formula, theory, remark, n-type barrier height [eV]
GaSb(001)/Pd3Sn interface, ML-r2SCAN with HSE06 band edges, this method failed a lab check, 0.38
ZnO(000-1)/Yb interface, ML-r2SCAN with HSE06 band edges, this method failed a lab check, -0.16